Output of a DFT surrogate (not simulated directly).

We ran ML-r²SCAN on orthorhombic Ag<sub>4</sub>GaVO<sub>6</sub>(100) surface (space group Pmn2<sub>1</sub>, no. 31) and found that its ionization potential is 5.77 eV. We ran ML-r²SCAN+rVV10 on monoclinic K<sub>2</sub>Sr<sub>8</sub>Te<sub>9</sub>(001) surface (space group P2/m, no. 10) and found that its ionization potential is 2.95 eV. When monoclinic Ge<sub>3</sub>TiO<sub>8</sub>(100) surface (space group P2<sub>1</sub>/c, no. 14) is calculated with ML-r²SCAN+rVV10, the ionization potential is 8.27 eV. When the (010) surface of BiFeTa2O8 (space group P-1) is calculated with ML-r²SCAN, the ionization potential is 6.06 eV. We ran ML-r²SCAN+rVV10 on orthorhombic YAl<sub>11</sub>N<sub>12</sub>(010) surface (space group Cmc2<sub>1</sub>, no. 36) and found that its ionization potential is 4.82 eV. When cubic AlAs(110) surface (space group F-43m, no. 216) is calculated with ML-r²SCAN+rVV10, the ionization potential is 5.63 eV. When monoclinic Lu<sub>2</sub>Sc<sub>4</sub>WN<sub>8</sub>(11-1) surface (space group Cm, no. 8) is calculated with ML-r²SCAN, the ionization potential is 4.01 eV. We ran ML-r²SCAN on a (110)-oriented surface of YSAG (Y<sub>3</sub>Sc<sub>2</sub>Al<sub>3</sub>O<sub>12</sub>) and found that its ionization potential is 5.57 eV.